Surrogate-model predictions

With ML-r2SCAN+rVV10, we obtain for Pm-3m HoMg(100) on Pm-3m VIr3(110) a work of separation of 4.76 J/m².
With ML-r2SCAN+rVV10, we obtain for YIr$_{2}$(111) [Fd$\bar{3}$m]/PrBr$_{3}$(10$\bar{1}$0) [P6$_{3}$/m] (remark: this method failed a lab check: work of separation) a work of separation of 1.01 J/m².
Calculations on WN(0001) [P$\bar{6}$m2]/BaAg$_{5}$(0001) [P6/mmm] with ML-r2SCAN+rVV10 yield a work of separation of 3.01 J/m².
With ML-r2SCAN+rVV10, we obtain for MnIr(112) [P4/mmm]/BN(100) [F$\bar{4}$3m] (remark: this method failed a lab check: work of separation) a work of separation of 3.25 J/m².